# Learned estimates of DFT results for materials that may not exist

Task: estimate the ML-r2SCAN meta-GGA result for CuNiMg$_{2}$Ge$_{2}$ (space group Ibam).
Answer: bulk modulus 88 GPa

Q: What does ML-r2SCAN meta-GGA give for ThLiKO$_{3}$ (space group Cmcm)?
A: The bulk modulus is 58 GPa.

Task: estimate the ML-r2SCAN, quasi-harmonic to first order result for SnAuSc (space group P6$_{3}$mc).
Answer: mean linear thermal expansion at 300 K by r2SCAN 12.6 10⁻⁶/K

Q: What does ML-r2SCAN+rVV10 give for La(001) on MoB(112) (α-MoB structure) (remark: this method failed a lab check)?
A: The work of separation is 3.02 J/m².

Task: estimate the ML-r2SCAN meta-GGA result for the ordered Hf$_{0.4}$Ti$_{0.6}$Ni$_{4}$ (010) surface (space group C2/c).
Answer: work function 4.41 eV

Q: What does ML-r2SCAN meta-GGA give for the a-SiO$_{2}$/a-HfO$_{2}$ interface with Nb–Be oxide interlayer (cation ratio 75:25) (remark: a learned potential made the glass; this method failed a lab check; the HfO2 is largely crystalline)?
A: The threshold shift is -0.119 V.

Q: What does ML-r2SCAN+U+rVV10 and HSE06 give for VBa$_{2}$S$_{4}$ (space group P2$_{1}$/m)?
A: The static dielectric constant is 11.6.

Task: estimate the ML-HSE06+SOC result for the In$_{0.3125}$Ga$_{0.6875}$As$_{0.125}$Sb$_{0.875}$/AlAs$_{1-x}$Sb$_{x}$ (x = 0.875) interface, pseudomorphic on InP(001) (remark: this method failed a lab check).
Answer: hole barrier from the first layer into the second 0.57 eV

Task: estimate the ML-r2SCAN+rVV10 result for Mg$_{3}$GeBr$_{2}$ (space group Immm).
Answer: shear modulus 20.2 GPa

Task: estimate the ML-r2SCAN+rVV10 with HSE06 band edges result for Pb(111) on CaMoO4(001) (scheelite structure).
Answer: electron barrier 0.51 eV

Task: estimate the ML-r2SCAN+rVV10 result for AlSb2S4Cl (space group C2/m).
Answer: formation energy -0.76 eV per atom

Task: estimate the ML-r2SCAN+rVV10 result for amorphous Ta$_{0.72}$W$_{0.14}$Te$_{0.09}$Ti$_{0.05}$O$_{2.5}$ (remark: a learned potential made the glass).
Answer: formation energy -2.77 eV/atom

Task: estimate the ML-r2SCAN+rVV10 result for ML WSSe (Se side down) on a Sb (0001) electrode.
Answer: unrelaxed work of separation 0.25 J/m²

Task: estimate the ML-r2SCAN+rVV10 result for a film of hexagonal PbI$_{2}$ (0001) [4H polytype] on Td-WTe$_{2}$ (001) (remark: this method failed a lab check).
Answer: work of separation 0.21 J/m²

Task: estimate the ML-r2SCAN+rVV10 with HSE06 band edges result for rhombohedral CaCN$_{2}$ (01-12)/monoclinic BaBiO$_{3}$ (10-1).
Answer: valence offset (film less substrate) -0.58 eV

Task: estimate the ML-r2SCAN+rVV10 result for Fe(110) on Ti-ended Ti2AlC(0001) (211 MAX structure) (remark: this method failed a lab check).
Answer: work of separation 4.91 J/m²

Q: What does ML-r2SCAN+rVV10 with HSE06 band edges give for cubic ZrOS (110)/orthorhombic Na$_{2}$PtO$_{2}$ (001)?
A: The valence offset (film less substrate) is -1.50 eV.

Q: What does ML-r2SCAN+U give for W$_{2}$CdMn$_{2}$SO$_{12}$ (space group P-31c)?
A: The hole mass is 4.7 m_e.

Q: What does ML-r2SCAN+rVV10 give for a film of cubic VH$_{2}$ (111) on cubic Ta$_{3}$Al$_{2}$C (110) (remark: this method failed a lab check)?
A: The work of separation is 2.83 J/m².

Task: estimate the ML-r2SCAN meta-GGA result for amorphous Zr$_{0.72}$P$_{0.28}$O$_{2.14}$ (remark: a learned potential made the glass).
Answer: static dielectric constant 15.8

Q: What does ML-r2SCAN meta-GGA give for TcZr$_{2}$Rh (space group R3m)?
A: The formation energy is -0.64 eV per atom.

Q: What does ML-r2SCAN+rVV10 give for CsSbTe$_{3}$ (space group R3m)?
A: The shear modulus is 11.0 GPa.

Task: estimate the ML-r2SCAN meta-GGA result for Zn$_{8}$Ag$_{4}$Mg (space group Pmm2).
Answer: plasma frequency 6.39 eV

Q: What does ML-r2SCAN meta-GGA give for amorphous Ga$_{0.55}$Hf$_{0.33}$Sn$_{0.12}$O$_{1.72}$ (remark: a learned potential made the glass)?
A: The static dielectric constant is 14.2.

Task: estimate the ML-r2SCAN+rVV10 result for GSO (Gd$_{2}$SiO$_{5}$).
Answer: shear modulus 60 GPa

Task: estimate the ML-r2SCAN meta-GGA result for ScYTe$_{2}$Se$_{2}$ (space group P2$_{1}$/c).
Answer: predicted band gap 0.54 eV

Task: estimate the ML-r2SCAN meta-GGA result for the (100) surface of Gd4PdO7 (space group P-1).
Answer: ionization potential 5.07 eV

Q: What does ML-r2SCAN+rVV10 with HSE06 band edges give for ML InSe on a Cu (100) electrode (remark: this method failed a lab check)?
A: The electron barrier is 0.23 eV.

Q: What does ML-HSE06 hybrid DFT give for Pd$_{2}$Bi$_{3}$Cu (space group R-3m)?
A: The predicted band gap is 0.00 eV.

Q: What does ML-r2SCAN meta-GGA give for Au$_{4}$Sn$_{3}$In$_{3}$Mg$_{16}$ (space group P-1)?
A: The plasma frequency is 3.91 eV.

Task: estimate the ML-r2SCAN meta-GGA result for amorphous Ge33P67 (remark: a learned potential made the glass).
Answer: static dielectric constant 14.4

Q: What does ML-r2SCAN+rVV10 with HSE06 band edges give for Ia-3 Gd2O3(110) on I-42d SiO2(101), fit 3 (remark: 4f levels left out)?
A: The valence offset (film less substrate) is 1.85 eV.